Properties predicted by machine learning (not simulated directly):

Compound & Method & Free energy of segregation to grain boundaries [eV] \\
\hline
Nb in W at 650 K & ML-r²SCAN & -0.3 \\